Values estimated by a neural network:

* AgTe2 (space group P-3m1), Ag and Te on each other's sites, charge: 0: ML-r²SCAN+rVV10 E_f (close antisite pair) 0.77 eV
* NdOs₄Bi₁₂ (space group No. 204), Nd_Bi + Bi_Nd antisite pair, charge: 0: ML-r²SCAN E_f (close antisite pair) 1.80 eV
* Sc₂K₂O₅ (space group No. 12), K_Sc + Sc_K antisite pair, charge: 0: ML-r²SCAN E_f (close antisite pair) 2.23 eV
* VOsB₃ (space group No. 63), Os–V antisite pair, charge: 0: ML-r²SCAN E_f (close antisite pair) 2.00 eV
* GeFe3 (space group P63/mmc), Fe and Ge on each other's sites, charge: 0: ML-r²SCAN E_f (close antisite pair) 1.59 eV
* cadmium sulphate (space group No. 63), Cd_S + S_Cd antisite pair, charge: 0: ML-r²SCAN E_f (close antisite pair) 6.43 eV
* Hg3BeS4 (space group I-42m), Be and Hg on each other's sites, charge: 0: ML-r²SCAN E_f (close antisite pair) 0.22 eV
* B₅Cu₄Si₄ (space group No. 87), Cu_Si + Si_Cu antisite pair, charge: 0: ML-r²SCAN E_f (close antisite pair) 1.15 eV
* SrCaCd10O12 (space group C2/c), Cd and Sr on each other's sites, charge: 0: ML-r²SCAN E_f (close antisite pair) -0.18 eV
* La3CuSnTe7 (space group P63), Cu and Sn on each other's sites, charge: 0: ML-r²SCAN E_f (close antisite pair) 1.93 eV
* VRu₄ (space group No. 87), Ru–V antisite pair, charge: 0: ML-r²SCAN E_f (close antisite pair) 0.10 eV
* Pd₂Cu (space group No. 139), Cu_Pd + Pd_Cu antisite pair, charge: 0: ML-r²SCAN E_f (close antisite pair) 0.20 eV
* Sc6Mo7 (space group R-3m), Mo and Sc on each other's sites, charge: 0: ML-r²SCAN E_f (close antisite pair) 1.41 eV
* Ga3AlAs4 (space group P-43m), Al and Ga on each other's sites, charge: 0: ML-r²SCAN+rVV10 E_f (close antisite pair) -0.02 eV
* C8H24O4P2S (space group P42/nmc), P and C on each other's sites, charge: 0: ML-r²SCAN E_f (close antisite pair) 2.60 eV
* MnAu₆Zn (space group No. 11), Zn_Mn + Mn_Zn antisite pair, charge: 0: ML-r²SCAN E_f (close antisite pair) -0.08 eV
* ScTiRuIr (space group F-43m), Ti and Ru on each other's sites, charge: 0: ML-r²SCAN E_f (close antisite pair) 1.43 eV
* Mg₃Be₂Nb₃As₄P₃ (space group No. 2), Nb_Mg + Mg_Nb antisite pair, charge: 0: ML-r²SCAN E_f (close antisite pair) 1.69 eV
* Ni₄Pd₅ (space group No. 71), Pd_Ni + Ni_Pd antisite pair, charge: 0: ML-r²SCAN E_f (close antisite pair) -0.01 eV
* Pb₃Sb₄O₉ (space group No. 146), Sb_Pb + Pb_Sb antisite pair, charge: 0: ML-r²SCAN E_f (close antisite pair) 0.70 eV
* HfSnF₆ (space group No. 13), Sn_Hf + Hf_Sn antisite pair, charge: 0: ML-r²SCAN+rVV10 E_f (close antisite pair) 2.36 eV
* C20H18FeO (space group P21), H and Fe on each other's sites, charge: 0: ML-r²SCAN E_f (close antisite pair) 2.14 eV
* LaIn(PO₄)₂ (space group No. 147), P_In + In_P antisite pair, charge: 0: ML-r²SCAN E_f (close antisite pair) 3.59 eV
* VO(MoO₄) (space group No. 62), Mo–V antisite pair, charge: 0: ML-r²SCAN E_f (close antisite pair) 0.19 eV